Predictions of a model fitted to DFT for real and hypothetical materials

Ba$_2$La$_2$Ag$_2$Te$_3$S$_3$ (space group P-1), evaluated at temperature T = 300 K by ML-r2SCAN+rVV10 → isotopically pure lattice thermal conductivity 1.2 W/m·K
CaV2O6 (space group P-1), (10-1) surface by ML-r²SCAN → E$_{vac}$ − E$_{VBM}$ 7.8 eV
GaTiSe$_3$ (space group Pnma) by ML-r²SCAN → valence-band hole effective mass 3 m0
Sr3Ca3As4P2 (space group P-62m), (10-11) surface by ML-r2SCAN+rVV10 → surface energy per unit area 0.9 J m⁻²
KNdS$_2$ (space group R-3m), v$_\text{S}$ by ML-r2SCAN+rVV10 with HSE06 band edges (remark: further charges may be stable; 4f levels left out) → (0/+1) level relative to the valence band maximum 2.9 eV
Pd (100)/single-layer GeSe contact by ML-r2SCAN+rVV10 → unrelaxed work of adhesion 2.9 J m⁻²
Mg3B4O (space group P3m1), (10-11) surface by ML-RPBE → ΔE$_{ads}$(CO) at the RPBE level -1.3 eV
Ta (110)/SnO$_2$ (101) by ML-r2SCAN+rVV10 (remark: this method failed a lab check) → W$_{sep}$ 4.9 J m⁻²